Compound, Functional, γ_int [J/m²]
InP (110)/Ti₅Ge₃ interface, ML-r2SCAN meta-GGA, 0.20